trigonal Ca2Mg7Cd2O12 (P-31m) | ML-r2SCAN+U and HSE06 | static ε_r 13.0
tetragonal ZrOSe (P4/nmm) | ML-DFT-r2SCAN | static ε_r 22.5
monoclinic RbNa2In2P5 (Cm) | ML-DFT-HSE06 | static ε_r 12.6
triclinic Y4As2O9 (P1) | ML-r2SCANh | static ε_r 10.1